Formula	Space group	Functional	E_form (SOC) [eV atom⁻¹]
tetragonal CaMg2AuSi	I4mm	ML-r²SCAN	-0.55
tetragonal Y3MgCo2SbN2	I-4m2	ML-r²SCAN	-0.92
In2CuNi4SnS11	C2	ML-r²SCAN	-0.49
tetragonal ScCu2Ag2	P4/nmm	ML-r²SCAN	-0.12